Estimated by a model fitted to DFT

{"formula": "quartz (SiO2)", "sg": "P3221", "case": "Ga on Si's site next to Te on O's site", "xc": "ML-predicted HSE06", "remark": "shallow levels aren't counted", "transition level above valence band (0/-1) [eV]": 3.54}
{"formula": "β-Si3N4", "case": "nearest-neighbor pair of substitutional magnesium on the silicon sublattice and a Ga_Si substitution", "xc": "ML-estimated HSE06", "remark": "shallow levels aren't counted", "E(-2/-3) − E_VBM [eV]": 2.47}
{"formula": "wurtzite GaN", "sg": "P63mc", "case": "Re_Ga substitution paired with Zn at a Ga site", "xc": "ML-estimated HSE06", "remark": "shallow levels aren't counted", "ε(0/-1) − E_V [eV]": 3}
{"formula": "bromellite (BeO)", "case": "O monovacancy and the In-on-Be substitution side by side", "xc": "estimated HSE06", "remark": "shallow levels aren't counted", "(-1/-2) level measured from the valence band maximum [eV]": 8.04}
{"formula": "sinoite (Si2N2O)", "case": "Ti_Si substitutional defect next to one Na atom in place of a host Si atom", "xc": "estimated HSE06", "remark": "shallow levels aren't counted", "-1/-2 thermodynamic level (from VBM) [eV]": 2.71}
{"formula": "Si-I", "case": "complex of an Ag_Si substitution and Li substituting for Si", "xc": "estimated HSE06", "remark": "shallow levels aren't counted", "transition level above valence band (0/-1) [eV]": 0.6}
{"formula": "tetragonal rutile SnO2", "case": "complex of carbon in place of one oxygen atom and an oxygen atom occupying a tin site", "xc": "surrogate HSE06", "remark": "shallow levels aren't counted", "thermodynamic charge transition level (+2/0) from the valence band [eV]": 2.36}
{"formula": "InGaZnO4", "sg": "P2/m", "case": "Na on Ga's site next to a vacancy of O, an ordered alloy", "xc": "surrogate HSE06", "remark": "shallow levels aren't counted", "+1/0 charge-state transition energy above the VBM [eV]": 0.42}
{"formula": "cubic diamond (C)", "case": "Sc_C substitution paired with a C vacancy", "xc": "ML-estimated HSE06", "remark": "shallow levels aren't counted", "location of ε(0/-1) above the valence band edge [eV]": 1.78}
{"formula": "wurtzite AlN", "case": "Hf substituting for Al and the O interstitial side by side", "xc": "ML-predicted HSE06", "remark": "shallow levels aren't counted", "position of the +1/-1 level above the VBM [eV]": 2.43}
{"formula": "SiGe, ordered as zinc blende (the real alloy is random)", "case": "Fe occupying one Ge site next to a single Sn atom replacing Ge", "xc": "ML-predicted HSE06", "remark": "shallow levels aren't counted", "+1/0 charge-state transition energy above the VBM [eV]": 0.17}
{"formula": "HfSiO4", "sg": "I41/amd", "case": "nearest-neighbour configuration of Ni at a site normally held by Hf and a single N atom replacing O", "xc": "ML-predicted HSE06", "remark": "shallow levels aren't counted", "ε(+4/+3) − E_V [eV]": 0.52}
{"formula": "monoclinic ZrO2", "case": "As on Zr's site next to Se on O's site", "xc": "ML-estimated HSE06", "remark": "shallow levels aren't counted", "+5/+3 thermodynamic level (from VBM) [eV]": 0.68}
{"formula": "3C-SiC", "case": "Mg replacing a Si atom paired with a Ta atom occupying a C site", "xc": "ML-estimated HSE06", "remark": "shallow levels aren't counted", "E(0/-1) − E_VBM [eV]": 1.52}
{"formula": "m-HfO2", "case": "Ca substituting for Hf adjacent to an extra N atom between lattice sites", "xc": "estimated HSE06", "remark": "shallow levels aren't counted", "thermodynamic charge transition level (-3/-5) from the valence band [eV]": 4.14}
{"formula": "anatase TiO2", "sg": "I41/amd", "case": "Lu substituting for Ti with Si substituting for O as its nearest neighbour", "xc": "estimated HSE06", "remark": "shallow levels aren't counted", "thermodynamic charge transition level (+1/-1) from the valence band [eV]": 3.12}
{"formula": "bulk hexagonal BN", "case": "F_N-V_B pair", "xc": "ML-HSE06", "remark": "shallow levels aren't counted", "ε(-1/-2) referenced to the valence band edge [eV]": 4.63}
{"formula": "Hf0.5Zr0.5O2 in hafnia's polar orthorhombic form, with Hf and Zr in alternate (001) planes", "case": "nearest-neighbor pair of an O interstitial and a V_Hf vacancy", "xc": "ML-estimated HSE06", "remark": "shallow levels aren't counted", "ε(-2/-4) − E_V [eV]": 2.26}
{"formula": "hexagonal La2O3", "sg": "P-3m1", "case": "nearest-neighbor pair of Zr on the La site and a Ca_La substitution", "xc": "ML-HSE06", "remark": "shallow levels aren't counted", "(0/-2) level measured from the valence band maximum [eV]": 4.87}
{"formula": "zinc-blende GaSb", "case": "Na on Ga's site next to P on Sb's site", "xc": "ML-predicted HSE06", "remark": "shallow levels aren't counted", "(0/-1) level measured from the valence band maximum [eV]": 0.07}
{"formula": "bixbyite In2O3", "case": "Mo_In-P_In complex", "xc": "ML-estimated HSE06", "remark": "shallow levels aren't counted", "ε(+4/+3) above the valence band maximum [eV]": 1.74}
{"formula": "2H-WSe2", "case": "Re_W-Te_Se complex", "xc": "surrogate HSE06", "remark": "shallow levels aren't counted", "transition level above valence band (0/-1) [eV]": 1.42}
{"formula": "quartz-type GeO2", "case": "Be_i-F_i pair", "xc": "ML-estimated HSE06", "remark": "shallow levels aren't counted", "E(+2/+1) − E_VBM [eV]": 0.01}
{"formula": "C-type Y2O3", "case": "Cd on Y's site next to Lu on Y's site", "xc": "ML-estimated HSE06", "remark": "shallow levels aren't counted", "+1/0 level, VBM-referenced [eV]": 0.77}